Estimates, from a fitted model

For each compound: ML-estimated band gap energy [electron volts]; ML-estimated mean atomic volume [Å³]
KGeCuS3 2.16 23
Mo2S0.94O0.06Br2 1.49 24
RbPrCdSe3 2.44 31
EuFeCuS3 1.16 19.7
WO2.6F0.4 3.41 13.1
Tl2VAgSe4 1.13 27
NaGa5S8 3.40 22
Ni0.99Nb0.01O 3.78 9.1
EuGdAgSe3 1.73 26
In0.7Ga0.3N 1.39 14.1
Li5Sr9B7O21F2 6.39 12.3
Cs2Mn2Ge3Te9 0.96 36
Bi9.85Ga0.15Mo3O24 2.81 15.0
NaErTe2O8 3.51 12.6
RbSnAg3O4 1.81 17.2
Cu0.98Co0.02O 1.45 10.4
AgH2O9P3 4.44 12.3
Ca0.2Mg0.8F2 11.63 11.5
Ca0.2Cd0.8Se 2.09 28
Cr29.44Ni2.56Ir6S21 (space group P31m, No. 157) 0.49 14.9
ErB(SbO4)2 3.54 11.8
Mn2Nb0.1O9Sr3Ta0.9 1.34 12.1
KMo4AuO14 2.15 14.6
CsGdMgSe3 3.21 31